Surrogate-model predictions

{"formula": "zinc blende ZnS", "sg": "F-43m", "case": "complex formed by the lithium interstitial and germanium on the zinc site (Liᵢ–Ge(Zn))", "xc": "ML-HSE", "Eb (> 0 is attractive) for Ge(Zn)⁰ + Liᵢ⁰ ⇌ (Ge(Zn)–Liᵢ)⁰ [eV]": 0.57}
{"formula": "zinc blende boron nitride", "case": "complex formed by sulfur on the nitrogen site and niobium on the boron site (SN–NbB)", "xc": "estimated HSE", "Eb (> 0 is attractive) for neutral pair from neutral constituents [eV]": 1.98}